Machine-learning estimates, not calculations

surrogate HSE06 run on beta-Ga₂O₃, Sb_Ga-Mnᵢ finished: E_bind for (Sb_Ga-Mnᵢ)⁺⁵ formed from Sb_Ga⁺² + Mnᵢ⁺³ (positive means attraction) = -1.97 eV
estimated HSE06 run on sapphire (Al₂O₃), C_O-Clᵢ finished: E_bind for (C_O-Clᵢ)⁺³ formed from C_O⁺² + Clᵢ⁺¹ (positive means attraction) = 2.2 eV